Estimates for ideal, clean interfaces

## CuZn (110)/CaSnO3 (001) interface
surrogate r2SCAN+rVV10 results
remark: this method failed a lab check: a work of adhesion's change between two substrates
interfacial cleavage energy: 1.22 J/m²

## K(110) on AlF3(01−12) (rhombohedral trifluoride structure)
surrogate r2SCAN+rVV10 results
remark: this method failed a lab check: a work of adhesion's change between two substrates
interfacial cleavage energy: 0.6 J/m²

## Fm-3m Au(110) on Pbcm TlF(100)
surrogate r2SCAN+rVV10 results
remark: this method failed a lab check: work of separation
work of separation (WoS): 0.73 J/m²

## Pbcn CaNb2O6 (100) on Pnma YScO3 (001)
surrogate r2SCAN+rVV10 results
work of separation (WoS): 1.01 J/m²